A fitted model's guesses for known or invented materials:

At the ML-r2SCAN level, Ir2NbGa [I4/mmm] shows a predicted band gap of 0.0 eV.
At the ML-r2SCAN level, Cu4Te5O12Cl4 [P4/n] shows a predicted band gap of 1.4 eV.